A machine-learned model estimated all of the following values to approximate the stated functional; they are not calculations or measurements. Some random noise has been added.

The entry for one Pt atom in place of a host C atom as a nearest neighbour of the Zn_i defect in diamond records the ML-estimated HSE06 binding energy (neutral pair relative to its separate neutral parts, positive if bound) as 3.6 eV.
Applied to one Fe atom in an interstitial position next to Cu at an interstitial site in TiO2 (I41/amd), ML-estimated HSE06 gives the binding energy (cost of moving the two defects far apart, all species neutral) as about 0.1 eV.
If you need the pair binding energy (neutral charge states, negative if unbound) for Y at a site normally held by In and substitutional N on the As site in adjacent positions in the In0.5Ga0.5As, with In and Ga in alternate (001) planes (the real alloy is mostly random) lattice, ML-estimated HSE06 gives about 0.9 eV.
Here the binding energy (neutral pair relative to its separate neutral parts, positive if bound) for Ca occupying one Si site adjacent to the B_Si substitutional defect in α-quartz SiO2 is given by ML-estimated HSE06 as 2.3 eV.
Using ML-estimated HSE06, we find that the binding energy (neutral pair relative to its separate neutral parts, positive if bound) for Ni at an interstitial site and N substituting for S on neighbouring sites in bulk 2H-WS2 is 1.7 eV.
When the 1NN complex of Bi substituting for B with the W_i defect in BN (F-43m) is treated with ML-estimated HSE06, the binding energy (neutral pair relative to its separate neutral parts, positive if bound) is about 1.1 eV.
